Surrogate-model predictions

Calculations on KPrTe2(10-14) (R-3m) on top of BeTe(110) (F-43m) with surrogate r²SCAN+rVV10 yield a W_sep of 0.24 J/m2.
Calculations on Fd-3m LaRh2(111) on Pm-3m ScPt3(111) with surrogate r²SCAN+rVV10 yield a W_sep of 3.55 J/m2.
Calculations on Ru-terminated RuSi(111) (caesium chloride structure) with a Ni(111) overlayer with surrogate r²SCAN+rVV10 (remark: this method has passed no lab check, and failed one on pairs that react) yield a W_sep of 3.71 J/m2.
With surrogate r²SCAN+rVV10, we obtain for Bi(0001) on CoSi(001) (FeSi structure) (remark: this method has passed no lab check, and failed one on pairs that react) a W_sep of 1.02 J/m2.
With surrogate r²SCAN+rVV10, we obtain for LaRh(111) (Cmcm) on top of Au(100) (Fm-3m) a W_sep of 2.64 J/m2.
Calculations on V2C(110) (Pbcn) on top of Nb3Au(100) (Pm-3n) with surrogate r²SCAN+rVV10 yield a W_sep of 4.74 J/m2.
Calculations on HfSi2(021) (Cmcm) on top of YPt3(110) (Pm-3m) with surrogate r²SCAN+rVV10 yield a W_sep of 4.36 J/m2.
Calculations on Mo2GaC(0001) (P6_3/mmc) on top of Cr5B3(112) (I4/mcm) with surrogate r²SCAN+rVV10 yield a W_sep of 5.6 J/m2.
Calculations on Au(111) on TiO2(001) (anatase structure) with surrogate r²SCAN+rVV10 (remark: this method failed a lab check: a work of adhesion's change between two substrates) yield a W_sep of 0.64 J/m2.
With surrogate r²SCAN+rVV10, we obtain for PdCoO2(01-12) (R-3m) on top of CoSn2(101) (I4/mcm) a W_sep of 1.7 J/m2.
With surrogate r²SCAN+rVV10, we obtain for CuTe(001) (Pmmn) on top of HfMo2(100) (Fd-3m) a W_sep of 2.52 J/m2.
With surrogate r²SCAN+rVV10, we obtain for Mo-terminated Mo3Si(110) (A15 structure) with a Sr(111) overlayer (remark: this method has passed no lab check, and failed one on pairs that react) a W_sep of 2.26 J/m2.
With surrogate r²SCAN+rVV10, we obtain for NiGe(011) (Pnma) on top of GdScO3(110) (Pnma) (remark: this method failed a lab check: work of separation) a W_sep of 1.13 J/m2.
Calculations on Sb2Te3(0001) (R-3m) on top of Ho2O2Se(0001) (P-3m1) with surrogate r²SCAN+rVV10 yield a W_sep of 0.28 J/m2.
With surrogate r²SCAN+rVV10, we obtain for Ta2AlC(0001) (P6_3/mmc) on top of HoRh(110) (Pm-3m) a W_sep of 3.97 J/m2.
Calculations on Ba2Nb5O9(001) (P4/mmm) on top of Cu15Si4(100) (I-43d) with surrogate r²SCAN+rVV10 yield a W_sep of 1.28 J/m2.
Calculations on Pbcn V2C(110) on P4/mbm Hf3Si2(110) with surrogate r²SCAN+rVV10 yield a W_sep of 4.9 J/m2.
Calculations on PdCoO2(0001) (R-3m) on top of Ho(0001) (P6_3/mmc) with surrogate r²SCAN+rVV10 yield a W_sep of 6.14 J/m2.
With surrogate r²SCAN+rVV10, we obtain for Ir4Si5(100) (P2_1/m) on top of BaF2(110) (Fm-3m) (remark: this method failed a lab check: work of separation) a W_sep of 0.59 J/m2.
With surrogate r²SCAN+rVV10, we obtain for InSe(0001) (P6_3/mmc) on top of RbBr(100) (Fm-3m) a W_sep of 0.19 J/m2.
With surrogate r²SCAN+rVV10, we obtain for RuAl(100) (Pm-3m) on top of AlF3(01-12) (R-3c) (remark: this method failed a lab check: work of separation) a W_sep of 0.56 J/m2.
Calculations on I4/mcm SrS2(112) on I41/amd NbBO4(110) with surrogate r²SCAN+rVV10 yield a W_sep of 0.74 J/m2.
Calculations on PtSn2(110) (Fm-3m) on top of GaN(110) (F-43m) with surrogate r²SCAN+rVV10 (remark: this method failed a lab check: work of separation) yield a W_sep of 1.49 J/m2.
With surrogate r²SCAN+rVV10, we obtain for NbB(001) (Cmcm) on top of NaMgAs(001) (P4/nmm) (remark: this method failed a lab check: work of separation) a W_sep of 1.37 J/m2.